crystal; symmetry; theory; predicted band gap [eV]
triclinic Na3AgO3; P-1; ML-HSE06; 2.66
rhombohedral MgCaS2; R3m; ML-HSE06; 3.81
orthorhombic SrAu2(SO4)4; Fddd; ML-HSE06; 3.62
Fr2MoICl12; P1; ML-HSE06; 1.61